Crystal, Space group, Theory, Remark, Highest zone-center phonon [cm-1]
PrTlInSeF7, No. 2, ML-r²SCAN, without LO-TO splitting, 492
NiTiO3, R-3, ML-PBE0, without LO-TO splitting, 716
La2O2(O2), No. 187, ML-HSE, without LO-TO splitting, 886
Ti21W28C34, R3, ML-r²SCAN, without LO-TO splitting, 743
Au4SnAs10, No. 160, ML-r²SCAN, without LO-TO splitting, 263
Ba2RaSr3Te6, No. 4, ML-r2SCAN+rVV10, without LO-TO splitting, 137
CsSi, No. 221, ML-r²SCAN, without LO-TO splitting, 426
ZnIn6SiSb2S9, No. 156, ML-r2SCAN+rVV10, without LO-TO splitting, 485
CaPO3F·2H2O, No. 2, ML-r2SCAN+rVV10, without LO-TO splitting, 3666
Sr6WO8, Fm-3m, ML-r²SCAN, without LO-TO splitting, 569
Rb2Li2SeS, P4mm, ML-r2SCAN+rVV10, without LO-TO splitting, 368
Rb5CuSb2, No. 166, ML-r²SCAN, without LO-TO splitting, 229